Estimated by a model fitted to DFT

When Co(110) (Fm-3m) grown on V$_{3}$B$_{2}$(110) (P4/mbm) is calculated with ML-r²SCAN+rVV10, the work of separation is 4.93 J/m².